Estimates for ideal, clean interfaces

crystal & theory & work of separation (WoS) [J m-2] \\
\hline
Im-3m W(110) on Pbam Ru5Si3(100) & surrogate r2SCAN+rVV10 & 5.43 \\